crystal & space group & case & functional & remark & result \\
\hline
monoclinic K$_5$Ti$_3$I$_3$Cl$_{11}$ & Cm, No. 8 & (11$\bar{1}$) face & ML-r²SCAN & - & IP 4.65 eV \\
stack of two TaPtTi$_5$ monolayers & - & - & ML-r2SCAN+rVV10 & this method failed a lab check & work of separation 0.394 J/m^2 \\
rhombohedral Sr$_2$CoHg$_2$Te$_2$S$_3$ & R3m, No. 160 & - & ML-r2SCAN+rVV10 & - & average LTC at room temperature excluding isotope scattering, from r2SCAN Boltzmann transport calculations 0.83 W/mK \\
FeTi/a-ZrO$_2$ interface & - & - & ML-r²SCAN & a learned potential made the glass & unrelaxed work of separation 3.87 J/m^2 \\
IrSb/a-HfO$_2$ interface & - & - & ML-r²SCAN & a learned potential made the glass & unrelaxed work of separation 0.16 J/m^2 \\
tetragonal ScIr$_2$O$_6$ & P$\bar{4}$m2, No. 115 & - & ML-r²SCAN & - & formation energy -1.61 eV atom⁻¹ \\
orthorhombic Ta$_2$Ti$_9$HC$_{10}$ & Cmm2, No. 35 & - & ML-r²SCAN & - & shear elastic modulus 194 GPa \\
monoclinic Ag$_2$CrGeSe$_2$S$_2$ & C2, No. 5 & - & ML-r2SCAN+rVV10 & - & formation energy -0.35 eV atom⁻¹ \\
Ag$_{54}$Ga$_{30}$Te$_{16}$ glass (at.%) & - & - & ML-r²SCAN & a learned potential made the glass & static dielectric constant ε$_0$ 21.1 \\
amorphous Ti45Hf36Y19 oxide & - & - & ML-r2SCAN+rVV10 & a learned potential made the glass & ρ 6.31 g/cm^3 \\
ScTaO$_4$(010)/La$_2$O$_2$S(0001) junction & - & - & ML-r2SCAN+rVV10 with HSE06 band edges & - & valence-band offset (ScTaO$_4$ minus La$_2$O$_2$S) -1.47 eV \\
Nb3Sn on Cd2SeTe(001) & - & - & ML-r2SCAN with HSE06 band edges & this method failed a lab check & n-type barrier height 0.13 eV \\
MoP7 & P-6m2 & neutral Mo vacancy, Mo-rich & ML-r²SCAN & - & E$_{form}$ 3.88 eV \\
Zn2Al13 & P-1 & - & ML-r²SCAN & - & bulk elastic modulus 90 GPa \\
PdZn on 6H-SiC(000-1) & - & - & ML-r²SCAN & - & interface energy per unit area 1.70 J/m^2 \\
SnO$_2$–Al$_2$O$_3$–GeO$_2$ glass (87.1 mol% SnO$_2$, 7.5 mol% Al$_2$O$_3$, 5.4 mol% GeO$_2$) & - & - & ML-r2SCAN+rVV10 & a learned potential made the glass & energy of formation from the elements -1.90 eV atom⁻¹ \\
trigonal CaMgPd$_2$Si$_2$ & P$\bar{3}$m1, No. 164 & - & ML-r²SCAN & - & plasma energy 5.85 eV \\
hexagonal BaPt$_3$Cu$_2$ & P6/mmm, No. 191 & (0001) face & ML-r²SCAN & - & E$_{surf}$ 1.53 J/m^2 \\
a-Al$_{0.9}$Mg$_{0.1}$O$_{1.45}$ on a 4H-SiC substrate & - & - & ML-r2SCAN with hybrid band edges & a learned potential made the glass; this method failed a lab check & electron tunneling barrier 0.89 eV \\
KNbO$_3$(010)/BeF$_2$(10$\bar{1}$1) junction & - & - & ML-r2SCAN+rVV10 with HSE06 band edges & - & valence-band offset (KNbO$_3$ minus BeF$_2$) 3.44 eV \\
monoclinic vanadium trifluoride oxide & P2$_1$/c, No. 14 & - & ML-r2SCAN+U & - & bulk elastic modulus 15.3 GPa \\
La0.5Bi0.5ScO3/K0.5Na0.5NbO3 on NdScO3(001) & - & - & an ML model of a dielectric-dependent hybrid + spin-orbit coupling & this method failed a lab check & conduction-band offset (K$_{0.5}$Na$_{0.5}$NbO$_3$ minus La$_{0.5}$Bi$_{0.5}$ScO$_3$) -1.60 eV \\
orthorhombic CaAs$_2$ & Pna2$_1$, No. 33 & - & ML-r2SCANh & without LO-TO splitting & top zone-centre optical mode 262 cm-1 \\
cubic Ca$_4$ZrN$_4$ & P$\bar{4}$3m, No. 215 & antisite zirconium on the calcium sublattice (Zr$_{Ca}$) & ML-r2SCAN with HSE06 band edges & further charges may be stable & transition level ε(0/+1) measured from the VBM 2.41 eV \\